Compound & Symmetry & Functional & Shear modulus [GPa] \\
\hline
Sr₂TlSb₂Pd₇Pt & C2/m & ML-r2SCAN & 28.8 \\
Ac₂AgC & Cmcm & ML-r2SCAN & 22.6 \\
TaNbGaC & P3̄m1 & ML-r2SCAN & 118 \\
ErBO₃ & Pnma & ML-r2SCAN & 71 \\
GaAl₂PN₄ & I4̄2m & ML-r²SCAN+rVV10 & 124 \\
TaV₄H₄ & I4/m & ML-r²SCAN+rVV10 & 76 \\
MgScAlO₄ & P2/m & ML-r2SCAN & 95 \\
Mg₄Rh₂PtP & P6̄m2 & ML-r2SCAN & 47.5 \\
Pa₃Ta₂SbO₁₅ & P31c & ML-r²SCAN+U & 65 \\
Sc₂Hf₃N₆ & C2/m & ML-r2SCAN & 141 \\
NaIn₂(PO₄)₂(OH)₂ & C2/m & ML-r2SCAN & 38.7 \\
BaPd & Pm3̄m & ML-r2SCAN & 15.3 \\
TiTa₃N₄ & Pm3̄m & ML-r2SCAN & 146 \\
Nb₄Al₇SnB₄C₂ & Pmmn & ML-r2SCAN & 124 \\
Ti₃Ge₂Cu₄ & P3̄m1 & ML-r2SCAN & 58 \\
Zr₁₀TiV₉AsC₆ & Amm2 & ML-r2SCAN & 87 \\
SrCa₃La₂Ag₇ & P4/m & ML-r2SCAN & 16.4 \\
Sr₂N₃H & Ibam & ML-r2SCAN & 31.8 \\
Sr₂ScCrO₆ & C2/m & ML-r²SCAN+U+rVV10 & 77 \\
C6H6ClO2PSn & P-1 & ML-r2SCAN & 5.5 \\
Y₂TaAl₇Rh₆ & P3̄m1 & ML-r2SCAN & 61 \\
Nb₃Ge₂ & P4/mbm & ML-r2SCAN & 96 \\
Na2LiPaS4 & Cc & ML-r2SCAN & 20.5 \\
Ti4C3 & R-3m & ML-PBEsol & 84 \\
Fe₂Y₄Ti₂Ni₇ & R3̄m & ML-r2SCAN & 46.6 \\
ScAuZn2 & F-43m & ML-r2SCAN & 26.2 \\
Y₂TaNbC₄ & P2/m & ML-r2SCAN & 160 \\
Ge₂PtO₆ & P3̄1m & ML-r²SCAN+U & 135 \\
ZnThCl₆ & P3̄1c & ML-r²SCAN+rVV10 & 9.1 \\
KBa(CO₃)Br & P6̄m2 & ML-r2SCAN & 17.3 \\
CaLaCuAu & F4̄3m & ML-r2SCAN & 21.4 \\
GdCoTeO₆ & P3̄1c & ML-r²SCAN+U+rVV10 & 78 \\